MgIn3NiAu2 (space group P4/mmm) by ML-r²SCAN → plasma energy 6.6 eV
Y4Mg2Cu4Sn4Bi (space group Cm) by ML-r²SCAN → plasma energy 2.4 eV
Ta3Nb4W (space group P4/mmm) by ML-r²SCAN → plasma energy 7.8 eV
SrMo2O6 (space group Pnma) by ML-r²SCAN → plasma energy 2.8 eV
BaRhPb (space group C2/m) by ML-r2SCAN, from the Fermi surface → mean plasma frequency 2.6 eV
Ba2Co5Ni5Bi6 (space group P63) by ML-r²SCAN → plasma energy 2.0 eV
Sc6Pa3Ru12Rh2 (space group Cm) by ML-r²SCAN → r2SCAN plasma frequency 3.1 eV
SrSn2Al2 (space group I4/mmm) by ML-r²SCAN → plasma energy 5.0 eV